- amorphous germanium-tellurium-sulfur (30 at.% Ge, 12 at.% Te and 58 at.% S): ML-HSE (remark: a learned potential made the glass) predicted band gap (tail states excluded) 2.52 eV
- a-Ta14.4Si14.4Y3.9O60.6N6.7: ML-HSE (remark: a learned potential made the glass) predicted bandgap energy with band tails included 4.20 eV
- a-Si-Al-Y-O (cation ratio Si:Al:Y = 56:39:5): ML-r²SCAN (remark: a learned potential made the glass) predicted bandgap energy with band tails included 4.63 eV
- a-Si30La8.5O39.4N22.2: ML-r²SCAN (remark: a learned potential made the glass) predicted bandgap energy with band tails included 3.31 eV
- amorphous Si53Al37Ti10 oxide: ML-HSE (remark: a learned potential made the glass) predicted bandgap energy with band tails included 4.52 eV
- amorphous Si47La41Al12 oxide: ML-HSE (remark: a learned potential made the glass) predicted bandgap energy with band tails included 5.72 eV
- amorphous silicon-arsenic-tellurium (17 at.% Si, 40 at.% As and 43 at.% Te): ML-r2SCAN+D3 (remark: a learned potential made the glass) predicted band gap (tail states excluded) 1.21 eV
- amorphous Si41Sc35Ta24 oxide: ML-HSE (remark: a learned potential made the glass) predicted bandgap energy with band tails included 5.20 eV
- amorphous Si82Y18 oxynitride with 37% N: ML-HSE (remark: a learned potential made the glass) predicted bandgap energy with band tails included 4.52 eV
- amorphous germanium-silicon-arsenic-selenium (26 at.% Ge, 7 at.% Si, 22 at.% As and 45 at.% Se): ML-HSE (remark: a learned potential made the glass) predicted band gap (tail states excluded) 1.94 eV
- amorphous gallium-germanium-arsenic-selenium (8 at.% Ga, 15 at.% Ge, 15 at.% As and 62 at.% Se): ML-r2SCAN+D3 (remark: a learned potential made the glass) predicted band gap (tail states excluded) 1.70 eV
- a-Al-La-Si-Ti-O (cation ratio Al:La:Si:Ti = 47:23:20:10): ML-HSE (remark: a learned potential made the glass) predicted bandgap energy with band tails included 4.88 eV
- amorphous antimony-tellurium-selenium (33 at.% Sb, 25 at.% Te and 42 at.% Se): ML-r2SCAN+D3 (remark: a learned potential made the glass) predicted band gap (tail states excluded) 1.08 eV
- amorphous antimony-tellurium-selenium (10 at.% Sb, 9 at.% Te and 81 at.% Se): ML-r2SCAN+D3 (remark: a learned potential made the glass) predicted band gap (tail states excluded) 1.21 eV
- a-Te-Ta-O (cation ratio Te:Ta = 66:34): ML-HSE (remark: a learned potential made the glass) predicted bandgap energy with band tails included 3.63 eV
- amorphous arsenic-antimony-selenium-sulfur (31 at.% As, 19 at.% Sb, 8 at.% Se and 42 at.% S): ML-r2SCAN+D3 (remark: a learned potential made the glass) predicted band gap (tail states excluded) 1.74 eV
- amorphous antimony-tellurium-selenium-sulfur (15 at.% Sb, 41 at.% Te, 10 at.% Se and 34 at.% S): ML-r2SCAN+D3 (remark: a learned potential made the glass) predicted band gap (tail states excluded) 1.06 eV
- amorphous Ga11Sb5Te84: ML-HSE (remark: a learned potential made the glass) predicted band gap (tail states excluded) 1.16 eV
- amorphous Ge39Sb13Se48: ML-r2SCAN+D3 (remark: a learned potential made the glass) predicted band gap (tail states excluded) 1.33 eV
- amorphous silicon-antimony-sulfur (9 at.% Si, 7 at.% Sb and 84 at.% S): ML-r2SCAN+D3 (remark: a learned potential made the glass) predicted band gap (tail states excluded) 2.16 eV
- amorphous gallium-arsenic-tellurium (6 at.% Ga, 8 at.% As and 86 at.% Te): ML-HSE (remark: a learned potential made the glass) predicted band gap (tail states excluded) 1.16 eV
- amorphous gallium-germanium-sulfur (13 at.% Ga, 10 at.% Ge and 77 at.% S): ML-HSE (remark: a learned potential made the glass) predicted band gap (tail states excluded) 2.55 eV
- amorphous Si50Mg33Y17 oxynitride with 38% N: ML-r²SCAN (remark: a learned potential made the glass) predicted bandgap energy with band tails included 3.33 eV
- a-Si-La-O (cation ratio Si:La = 68:32): ML-HSE (remark: a learned potential made the glass) predicted bandgap energy with band tails included 5.81 eV
- amorphous Si54Al46 oxynitride with 36% N: ML-HSE (remark: a learned potential made the glass) predicted bandgap energy with band tails included 4.43 eV
- a-Al18.5Sr15.8Si10.8O34.6N20.3: ML-r²SCAN (remark: a learned potential made the glass) predicted bandgap energy with band tails included 2.71 eV
- amorphous As52Al48 oxide: ML-HSE (remark: a learned potential made the glass) predicted bandgap energy with band tails included 4.77 eV
- amorphous Ge45Ga17Si16Te22: ML-r2SCAN+D3 (remark: a learned potential made the glass) predicted band gap (tail states excluded) 1.33 eV
- Si0.9La0.1OxNy glass (N/(N+O) = 0.07): ML-HSE (remark: a learned potential made the glass) predicted bandgap energy with band tails included 5.09 eV
- a-Si-Al-Ta-O (cation ratio Si:Al:Ta = 58:24:18): ML-r²SCAN (remark: a learned potential made the glass) predicted bandgap energy with band tails included 3.81 eV
- amorphous Ge63Sc37 oxynitride with 9% N: ML-HSE (remark: a learned potential made the glass) predicted bandgap energy with band tails included 4.25 eV
- amorphous gallium-germanium-selenium-sulfur (8 at.% Ga, 21 at.% Ge, 63 at.% Se and 8 at.% S): ML-HSE (remark: a learned potential made the glass) predicted band gap (tail states excluded) 2.26 eV